Surrogate-model predictions

hexagonal lanthanum oxide (space group No. 164), Br–Ti defect pair (Br_O–Ti_La) | surrogate HSE06 (remark: shallow levels aren't counted) | ε(2+/1+) − Ev 3.74 eV